Q: What does ML-r2SCAN+U give for MnTe₂O₄ (Fd-3m, No. 227)?
A: The estimated derivative of the band gap with respect to ln V is 2.40 eV.

Task: estimate the ML-r²SCAN result for La₁₇Mg₃Ni₇ (Immm, No. 71).
Answer: hyperbolic spectral bandwidth Δ(ħω) 0.000 eV